These calculated values have been blurred a little, so none is exact

[approximate HSE06] hexagonal GaN, interstitial H atom adjacent to an interstitial N atom: binding energy with the Fermi level at the conduction band's bottom = 2.01 eV
[approximate HSE06] zinc-blende GaAs (F-43m), Mg_Ga-O_As complex (remark: the host may rearrange around O_As(-1)): complex binding energy for total charge -2 = 0.92 eV